Estimated by a model fitted to DFT

Calculations on the Sn_Zn-V_Zn pair with charge 0 in ZnTe (zinc-blende) with ML-predicted HSE06 yield a migration barrier of 1.54 eV.